Please note that all values here are machine-learned estimates of the indicated method's results, not actual calculations or measurements. Some random noise has been added.

The ML-r2SCAN result for the work of separation (relaxed, with the impurity staying on whichever surface gives the lower energy) of Ag(111) on HfO2(001) (baddeleyite structure) with Cl at 8.2 atoms per nm² where the two meet (remark: not checked against measurements) is 0.2 J/m2.
The ML-HSE06 result for the pair binding energy (neutral charge states, negative if unbound) of Ag occupying one W site adjacent to an added O atom on top of the layer in monolayer WSe2 is 0.81 eV.
With the ML-HSE06 functional, the binding energy (neutral pair relative to its separate neutral parts, positive if bound) for Sc at a site normally held by Si directly beside a vacant Si site in SiGe works out to about 2.5 eV.
The association energy (energy released on pairing, with all species neutral) that ML-HSE06 assigns to an extra Zr atom between lattice sites immediately neighbouring the Nb-on-Mo substitution in bulk 2H-MoS2 is 1.52 eV.
Within ML-HSE06, the pairing energy (isolated neutral defects minus neutral pair, positive if bound) for Mo at an interstitial site immediately neighbouring the Be-on-Ge substitution in Ge (Fd-3m) comes to 1.9 eV.
When a vacancy left by a missing Ti atom as a nearest neighbour of the Au_Ti substitutional defect in TiO2 (P42/mnm) is treated with ML-HSE06, the pair binding strength (energy by which the neutral pair lies below its separate neutral constituents) is 1.09 eV.
Method: ML-r2SCAN; property: film-substrate work of separation (including relaxation, with the impurity remaining on the surface where it is more stable); structure: a film of Rh(001) on polar orthorhombic hafnia-type ZrO2(100) with 0.92 ML of H at the interface (remark: not checked against measurements); value: about 0.7 J/m2.
We consider Se occupying one Si site at an interface site in the LaZn4/Si(001) stack (remark: an idealized interface), for which the ML-r2SCAN segregation energy (dopant energy at the best interface site minus that inside the semiconductor) is -3.2 eV.
The entry for Ga at a site normally held by Si at the Si(111) face beneath a layer of Pt (remark: an idealized interface) records the ML-r2SCAN segregation energy as -1.1 eV.
The bulk-to-interface segregation energy for one Zn atom in place of a host Ge atom at the buried interface of NiSi (MnP type)-covered Ge(110) (remark: an idealized interface), according to ML-r2SCAN, is -0.6 eV.
